These calculated values have been blurred a little, so none is exact

We ran approximate HSE06 on a complex of an yttrium-for-zirconium substitution and an oxygen vacancy defect in ordered Hf0.5Zr0.5O2 (space group Pc, No. 7) (ordered alloy) and found that its transition level above valence band (0/-1) is 4.24 eV.

When a complex of a nitrogen-for-oxygen substitution and a nitrogen-for-oxygen substitution in MgO (magnesium oxide) is calculated with approximate HSE06, the binding energy (positive if they attract) (Fermi level at mid-gap) is -0.2 eV.

When Cl on O's site next to La on Al's site in α-Al2O3 (space group R-3c) is calculated with approximate HSE06 (remark: Cl_O–La_Al(-1) has rearranged away from the named sites; the host may rearrange around Cl_O–La_Al(-1); the host may rearrange around Cl_O(-1)), the binding energy (positive if they attract) (Cl_O(-1) + La_Al(0) → Cl_O–La_Al(-1)) is 0.94 eV.

We ran approximate r²SCAN on Ti_i migration in GaAs (gallium arsenide) (charge state +1, unpaired electrons: 3) and found that its migration barrier (in all three dimensions) is 1.25 eV.

We ran approximate HSE06 on a complex of an arsenic-for-silicon substitution and a carbon vacancy defect in 4H-silicon carbide and found that its transition level above valence band (+1/0) is 1.94 eV.

When a scandium-for-hafnium substitution in ferroelectric orthorhombic hafnia is calculated with approximate HSE06, the transition level above valence band (0/-1) is 0.08 eV.

When a complex of an iron-for-gallium substitution and a tin-for-gallium substitution in GaN (gallium nitride) is calculated with approximate HSE06, the binding energy (positive if they attract) (between neutral defects) is 1.51 eV.

When a complex of a magnesium-for-silicon substitution and interstitial lithium in alpha-quartz silica (space group P3221, No. 154) is calculated with approximate HSE06, the transition level above valence band (+1/0) is 1.07 eV.

When a complex of a beryllium-for-gallium substitution and a magnesium-for-gallium substitution in β-gallium(III) oxide (space group C2/m, No. 12) is calculated with approximate HSE06, the binding energy (positive if they attract) (Be_Ga(-1) + Mg_Ga(-1) → Be_Ga–Mg_Ga(-2)) is -0.3 eV.

We ran approximate HSE06 on a complex of beryllium on a lattice site and silicon on a lattice site in diamond (carbon) and found that its binding energy (positive if they attract) (Fermi level at mid-gap) is 0.8 eV.

We ran approximate HSE06 on a complex of a boron-for-aluminum substitution and a nitrogen vacancy defect in AlN (aluminum nitride) (remark: B_Al–v_N can rearrange into a lower defect) and found that its transition level above valence band (+3/+2) is 1.39 eV.